Machine-learning estimates for possibly hypothetical materials (not first-principles results).

| Crystal | Symmetry | System | Theory | Remark | Result |
|---|---|---|---|---|---|
| La2RhZn3(0 2 1) slab | Pmm2 | - | ML-DFT-r2SCAN | - | workfunction 3.16 eV |
| TiSi3P21Ir7 | Im-3 | - | ML-DFT-r2SCAN | - | static εr 27.2 |
| Fe2HfSe4 | P4122 | (110) surface | ML-DFT-r2SCAN | - | VBM depth below vacuum 5.19 eV |
| BaSi4O9(11-22) slab | P-6c2 | - | ML-r²SCAN+rVV10 | - | VBM depth below vacuum 6.65 eV |
| Rh2VTe2 | I4/mmm | - | ML-r²SCAN+rVV10 | - | ωp 3.09 eV |
| HfZnGa | P-6m2 | - | ML-DFT-r2SCAN | - | ωp 4.39 eV |
| amorphous Si66Sr34 oxide | - | - | ML-DFT-r2SCAN | a learned potential made the glass | total dielectric constant (electronic + ionic) 7.38 |
| FeRh3Bi12 | R-3 | (10-14) surface | ML-RPBE | - | Ead of H using RPBE 0.12 eV |